crystal	functional	remark	result
P63/mmc Ti(10-10) on Pnma Ca3AsN(110)	ML-r2SCAN+rVV10	this method failed a lab check	work of separation 1.9 J m-2
amorphous 59.1SiO2-23.7MgO-7.5Y2O3-9.7TiO2 (mol%)	an ML model of a learned potential	-	density ρ 2.9 g/cm3